Values estimated by a neural network for real and hypothetical materials (not simulated directly):

ML-r²SCAN predicts that the (111) TaCo6Ga surface in P4/mmm has a surface energy σ of 2.43 J/m2.
ML-HSE06 predicts that the (110) SrNbO4 surface in I-4 (from the bulk band edges) has an ionisation energy of 7.49 eV.
ML-HSE06 predicts that Rh2CdPuO6 in C2/m has a predicted energy gap of 1.96 eV.
ML-r²SCAN gives a crystalline Zr3MoC4 gate on a-ZrO2 (remark: a learned potential made the glass; this method failed a lab check) a Φm,eff of 4.04 eV.
ML-r²SCAN predicts that amorphous Si39P37Hf24 oxynitride with 45% N (remark: a learned potential made the glass) has an ε(0) of 8.9.
ML-r²SCAN predicts that the (11-23) ZnPbO3 surface in R3c (from the bulk band edges) has an ionisation energy of 7.03 eV.
ML-r2SCAN+rVV10 with HSE06 band edges gives the Y(10-10)/1L-SnSe junction (remark: this method failed a lab check) an electron Schottky barrier of 0.66 eV.
ML-r²SCAN gives SrTi3AlAg in Pm a plasma frequency ωp of 1.79 eV.
ML-r²SCAN gives Ho2ZnS4 in Pnma a high-frequency dielectric constant ε∞ of 5.52.
ML-r²SCAN gives ScNbC2 in R-3m a plasma frequency ωp of 3.56 eV.
ML-r2SCAN+rVV10 gives the (001) surface of PdH6N4O4 in P21/m an ionisation energy of 5.28 eV.
ML-r²SCAN predicts that Ba2Ca3Fe15Si10 in P-6m2 has a plasma frequency ωp of 2.09 eV.
ML-r2SCAN+U and HSE06 gives AgAuSc2O4 in C2/c a high-frequency dielectric constant ε∞ of 5.22.
ML-r²SCAN gives the (100) YPdAg surface in Cmcm a H adsorption energy (r2SCAN) of -0.53 eV.
ML-r2SCAN+rVV10 gives Be(0001) in contact with B-type pentoxide-type Ta2O5(111) (remark: this method failed a lab check) a separation work of 0.97 J/m2.
ML-HSE06 gives Zr4Zn2P in Fd-3m a predicted energy gap of 0.00 eV.